Within ML-r2SCAN+rVV10, the Co2MnGa (110) [Fm-3m]/PaN (110) [Fm-3m] interface is found to have a ΔΦ (Co2MnGa relative to PaN) of 1.95 eV.
Within ML-r2SCAN+U shifted to the HSE06 gap, AcGeO4 (I41/a) is found to have a direct-transition absorption coefficient α(589 nm) of 0.0 per μm.
Tl2RuBr6 (I4/mmm) was studied in ML-r2SCAN+rVV10 shifted to the HSE06 gap, where its birefringence (λ = 589 nm) equals 0.29.
Within ML-r2SCAN+U shifted to the HSE06 gap, Ni5Cr2O2(PO4)4 (C2) is found to have an Abbe number of 20.7.
GeInS2 (I-42d) was studied in ML-r2SCAN, where its largest shear component of the piezoelectric strain tensor equals 45 pC/N.
Ra2SbI (R-3m) was studied in ML-r2SCAN+rVV10, where its bulk modulus of elasticity equals 23 GPa.
Within ML-DD-r2SCANH with spin-orbit coupling, Ag2PbNpCl8 (P-1) is found to have an E_g^dir − E_g (DD-r2SCANH) of 0.028 eV.
Na3CeNp2S6 (C2/m) (at 300 kelvin) was studied in ML-r2SCAN, where its median heat-carrier lifetime equals 12.6 ps.